ML estimates (not calculations).

- Na2CaPbBr6 [R3]: ML-r2SCAN+rVV10 formation energy from the elements -1.71 eV atom⁻¹
- MgHfBi [P4/nmm]: ML-DFT (PBEsol) formation energy from the elements -0.21 eV atom⁻¹
- U2SbN2 [No. 139]: ML-DFT (r2SCAN) formation energy from the elements -1.48 eV atom⁻¹
- Li12Sc4Ga3RhO18 [No. 11]: ML-DFT (r2SCAN) formation energy from the elements -2.53 eV atom⁻¹